Machine-learning estimates, not calculations

## tetragonal CuGaSe$_{2}$(103) covered by hexagonal Cr$_{2}$AlC(0001)
ML-predicted r²SCAN+rVV10 results
remark: this method failed a lab check: work of separation
work of separation per unit area: 2.88 J/m2